Estimated by a model fitted to DFT

Pm-3m MgPd(110) on P63/mmc Tl(10-10) was studied in ML-estimated r²SCAN+rVV10, where its work of separation equals 1.4 J/m².

Within ML-estimated r²SCAN+rVV10, Pm-3m YZn(110) on top of Pnma YAlO3(110) (remark: this method failed a lab check: work of separation) is found to have a work of separation of 1.87 J/m².

Fd-3m Si(100) on top of C2/c Ta2O5(110) was studied in ML-estimated r²SCAN+rVV10, where its work of separation equals 1.34 J/m².

Fm-3m Ir(111) on top of Pm-3m VTc(110) was studied in ML-estimated r²SCAN+rVV10, where its work of separation equals 5.93 J/m².

Within ML-estimated r²SCAN+rVV10, Pm-3m Pd3Sn(111) on top of P63/mmc Zr3Al3C5(0001) is found to have a work of separation of 3.07 J/m².

P-3m1 CaO2H2(0001) on top of P63mc GaN(10-10) was studied in ML-estimated r²SCAN+rVV10, where its work of separation equals 1.03 J/m².

Within ML-estimated r²SCAN+rVV10, P4/nmm ZrSiS(001) on Fm-3m Co2MnSi(211) is found to have a work of separation of 1.52 J/m².

Within ML-estimated r²SCAN+rVV10, Pnma MoGe2(100) on top of Pa-3 PdAs2(100) is found to have a work of separation of 2.08 J/m².